Surrogate-model predictions

monoclinic HfO2 (P21/c), Ba on Hf's site next to interstitial Ni; ML-predicted HSE06; pairing energy for Ba_Hf[-2] + Ni_i[0] → (Ba_Hf-Ni_i)[-2] (positive if bound): 0.53 eV
4H-carborundum (P6_3mc), (S_Si–Mg_Si) defect complex; ML-predicted HSE06; pairing energy for Fermi level in the middle of the gap (positive if bound): 2.13 eV